These calculated values have been blurred a little, so none is exact

{"compound": "GaN", "system": "B_Ga-N_i pair", "method": "approximate HSE06", "pair binding energy for (B_Ga-N_i)^- from B_Ga^0 + N_i^- (positive means attraction) [eV]": 1.42}
{"compound": "c-In2O3", "system": "N_O-Si_In pair", "method": "approximate HSE06", "remark": "N_O–Si_In(+5) has rearranged away from the named sites; N_O–Si_In(+5) may not be converged; the host may rearrange around N_O–Si_In(+5)", "pair binding energy for (N_O-Si_In)^5+ from N_O^4+ + Si_In^+ (positive means attraction) [eV]": 0.45}
{"compound": "Ge", "system": "In_Ge-Si_Ge pair", "method": "approximate HSE06", "pair binding energy for (In_Ge-Si_Ge)^- from In_Ge^- + Si_Ge^0 (positive means attraction) [eV]": 0.39}
{"compound": "low quartz (O2Si)", "system": "As_Si-F_O pair", "method": "approximate HSE06", "pair binding energy for (As_Si-F_O)^2+ from As_Si^+ + F_O^+ (positive means attraction) [eV]": -1.25}
{"compound": "monoclinic HfO2", "space_group": "P21/c", "system": "Ti_Hf-V_Hf pair", "method": "approximate HSE06", "remark": "some electrons of Ti_Hf–v_Hf(-5) may be the host's own; Ti_Hf–v_Hf(-5) may not be converged; Ti_Hf–v_Hf can rearrange into a lower defect; v_Hf(-4) may not be converged", "pair binding energy for (Ti_Hf-V_Hf)^5- from Ti_Hf^- + V_Hf^4- (positive means attraction) [eV]": -0.72}
{"compound": "β-N4Si3", "system": "Al_Si-Mg_Si pair", "method": "approximate HSE06", "pair binding energy for (Al_Si-Mg_Si)^3- from Al_Si^- + Mg_Si^2- (positive means attraction) [eV]": -1.63}
{"compound": "zinc-blende InP", "space_group": "F-43m", "system": "O on P's site next to a vacancy of In", "method": "approximate HSE06", "remark": "O_P–v_In can rearrange into a lower defect; v_In can rearrange into a lower defect", "pair binding energy for (O_P-V_In)^0 from O_P^+ + V_In^- (positive means attraction) [eV]": 1.43}
{"compound": "4H-SiC", "space_group": "P63mc", "system": "interstitial F next to interstitial O", "method": "approximate HSE06", "pair binding energy for (F_i-O_i)^+ from F_i^+ + O_i^0 (positive means attraction) [eV]": 1.92}